Approximate values from a learned model for known or invented materials (not simulated directly)

We ran ML-r²SCAN on a learned potential's paths on Nb vacancy diffusion in Nb3SiGeW3 (Pm-3n) (path: the easiest) and found that its migration barrier is 1.7 eV.

When Rb3Ac2AuS4 (R-3m) is calculated with ML-r²SCAN+rVV10, the shear modulus is 16 GPa.